# Surrogate-model predictions for materials that may not exist (not first-principles results)

crystal, symmetry, case, method, surface formation energy [J m⁻²]
Y₅V₃N₈, P2/m, (001) face, ML-r2SCAN, 1.2